Estimates only: a machine-learned model predicted what each named method would give, and no value below is a calculation or measurement. Some random noise has been added.

The binding energy (positive if they attract) (between neutral defects) that surrogate DFT-HSE06 assigns to the Mg_Ge-S_Si complex in zinc-blende Si0.5Ge0.5 (F-43m, ordered alloy phase) is 3.0 eV.
Method: surrogate DFT-r2SCAN; property: energy of segregation (dopant at the optimal interface site minus dopant in the semiconductor); structure: the Se-on-Si substitution at the interface of Nb3Ge on Si(111) (remark: an idealized interface); value: -1.99 eV.
In the case of a pair of adjacent defects in WSe2 monolayer comprising B occupying one W site and an adsorbed H atom, the complex binding energy (sum of the two neutral formation energies minus that of the neutral pair) from surrogate DFT-HSE06 is 1.6 eV.
We report the surrogate DFT-HSE06 E<sub>bind</sub> (neutral pair from neutral constituents, isolated defects minus complex) for F substituting for As complexed with Ta substituting for Ga (F<sub>As</sub>–Ta<sub>Ga</sub>) in zinc-blende gallium arsenide as 0.15 eV.
For the Cl_i–Nb_Zn pair in cubic ZnTe, the binding energy (positive if they attract) (between neutral defects) at the surrogate DFT-HSE06 level of theory is about 3.2 eV.
Note that the surrogate DFT-r2SCAN segregation energy for the Hf/Ge(100) interface with one Zn atom in place of a host Ge atom (remark: an idealized interface) is about -1.3 eV.
What does surrogate DFT-HSE06 give for the binding energy Eb (neutral pair from neutral constituents, > 0 is attractive) of the titanium-tellurium pair (Ti_i–Te_O) in θ-aluminum oxide? about 0.0 eV.
For the Nb(Al)–Ge(Al) complex in AlAs (aluminium arsenide), the surrogate DFT-HSE06 binding energy Eb for neutral defects (energy cost of separating the pair) is 0.2 eV.
